Surrogate-model predictions

ML-predicted r2SCAN+rVV10 run on hexagonal InN(0001)B on cubic HfO2(111) finished: work of interfacial separation = 2.5 J/m²
ML-predicted r2SCAN+rVV10 run on P21/m Ta2Se3(10-1) on P-3m1 ZrTe2(0001) finished: work of interfacial separation = 0.32 J/m²
ML-predicted r2SCAN+rVV10 run on fcc Au(100) on trigonal IrGe4(10-11) finished: work of interfacial separation = 1.93 J/m²
ML-predicted r2SCAN+rVV10 run on tetragonal Ni2B(101) on rhombohedral Ni3S2(10-11) finished: work of interfacial separation = 2.8 J/m²